Within ML-r2SCAN+rVV10, Cmc2₁ Ag₂GeS₃(010) on Fm-3m K₂O(110) (remark: this method failed a lab check) is found to have a work of separation of 1.14 J m⁻².
Pnma SrH₂(100) on Fm-3m HoAs(100) was studied in ML-r2SCAN+rVV10 (remark: this method failed a lab check), where its work of separation equals 1.04 J m⁻².
Within ML-r2SCAN+rVV10, I4/mcm W5Si3(110) on Fdd2 Ba3P4(010) (remark: this method failed a lab check) is found to have a work of separation of 1.95 J m⁻².
Within ML-r2SCAN+rVV10, I4/mcm W₂B(101) on P3₁21 BeF₂(10-10) (remark: this method failed a lab check) is found to have a work of separation of 1.22 J m⁻².
Pm-3m LuMg(110) on I-42d CuGaS₂(110) was studied in ML-r2SCAN+rVV10 (remark: this method failed a lab check), where its work of separation equals 2.36 J m⁻².
Within ML-r2SCAN+rVV10, R-3m PtCoO₂(0001) on Fm-3m PbSe(111) (remark: this method failed a lab check) is found to have a work of separation of 2.59 J m⁻².
P4₂/n Zr₃Si(110) on P3₁21 Se(10-10) was studied in ML-r2SCAN+rVV10 (remark: this method failed a lab check), where its work of separation equals 4.71 J m⁻².
Within ML-r2SCAN+rVV10, Pm-3m NdCd(111) on P4₂/mnm TiO₂(110) (remark: this method failed a lab check) is found to have a work of separation of 2.37 J m⁻².
Within ML-r2SCAN+rVV10, P6₃/mcm Ti₅Si₃(10-11) on Fm-3m CaF₂(111) (remark: this method failed a lab check) is found to have a work of separation of 0.86 J m⁻².
Within ML-r2SCAN+rVV10, Pm-3m KMgF₃(100) on P6₃/mmc Al₅C₃N(0001) (remark: this method failed a lab check) is found to have a work of separation of 0.89 J m⁻².
Within ML-r2SCAN+rVV10, P6₃/mmc Tm(10-11) on Pnma Sr₃GeO(100) (remark: this method failed a lab check) is found to have a work of separation of 1.04 J m⁻².
Cmc2₁ ZrGeTe₄(010) on P4mm BaTiO₃(100) was studied in ML-r2SCAN+rVV10 (remark: this method failed a lab check), where its work of separation equals 0.34 J m⁻².